Calculated results with some random noise added

Formula & System & Method & Binding energy for F_O(+1) + H_i(-1) → F_O–H_i(0) [eV] \\
\hline
polar orthorhombic HfO2 & first-neighbour pair formed by a single H interstitial and the F_O substitutional defect & approximate HSE06 & -0.2 \\